Approximate values from a learned model for known or invented materials

When the (001) surface of Ti35Nb8V14Mo7 [P2/m] is calculated with ML-r2SCAN+rVV10, the work function is 3.78 eV. When Fr3(TeO4)F [I4/mcm] is calculated with ML-r2SCAN meta-GGA, the E_f is -1.79 eV per atom. We ran ML-r2SCAN+U on FePbSbO6 [P-31c] and found that its effective hole mass is 3.4 m_0. We ran ML-r2SCAN+rVV10 on glassy gallium-tellurium-selenium (36 at.% Ga, 18 at.% Te and 46 at.% Se) (remark: a learned potential made the glass) and found that its per-atom formation energy is -0.45 eV per atom. When glassy tantalum-tellurium-selenium-sulfur (18 at.% Ta, 24 at.% Te, 25 at.% Se and 33 at.% S) is calculated with ML-r2SCAN+rVV10 (remark: a learned potential made the glass), the E-modulus is 24.4 GPa. When the GaAs(110)–TiPt8 interface is calculated with ML-r2SCAN with HSE06 band edges (remark: this method failed a lab check), the Schottky barrier to the conduction band is 0.61 eV. We ran ML-r2SCAN meta-GGA on the interface between crystalline NbZrC2 and amorphous HfO2, with 4.5 interfacial O atoms per nm² (remark: a learned potential made the glass) and found that its unrelaxed work of adhesion is 3.19 J m-2. When the (11-20) surface of Cd2AsSe [P-3m1] is calculated with ML-r2SCAN+rVV10, the IP is 4.94 eV. When 1L MoSi2N4 on a Ti2CCl2 electrode is calculated with ML-r2SCAN+rVV10 with HSE06 band edges (remark: this method failed a lab check), the Schottky barrier to the conduction band is 1.36 eV. We ran ML-r2SCAN meta-GGA on the (112) surface of Er5Sb3 [I4/mcm] and found that its work function is 3.15 eV. We ran ML-r2SCAN meta-GGA on Mg4Ni5As4 [R3m] and found that its E_f is -0.45 eV per atom. We ran ML-DD-RSH-CAM on the point defect Fe_Mg in SrMg2S3 [P-3m1] (remark: further charges may be stable) and found that its (+/0) charge transition level above the VBM is 1.38 eV. We ran ML-r2SCAN meta-GGA on the (001) surface of La3BO6 [C2/m] and found that its surface energy per unit area is 0.78 J m-2. We ran ML-r2SCAN+rVV10 on glassy silicon-tellurium-sulfur (21 at.% Si, 71 at.% Te and 8 at.% S) (remark: a learned potential made the glass) and found that its density ρ is 4.65 g/cm^3. We ran an ML model of a dielectric-dependent hybrid + spin-orbit coupling on the β-Al1.5In0.25Ga0.25O3/β-Al0.5In0.5GaO3 interface on β-Al0.5Ga1.5O3(010) (remark: this method failed a lab check) and found that its valence band offset (β-Al1.5In0.25Ga0.25O3 relative to β-Al0.5In0.5GaO3) is -0.44 eV. When amorphous Si40Cr45Zr15 is calculated with ML-r2SCAN meta-GGA (remark: a learned potential made the glass; the modulus is about 15% above a fully relaxed glass's), the E-modulus is 144 GPa.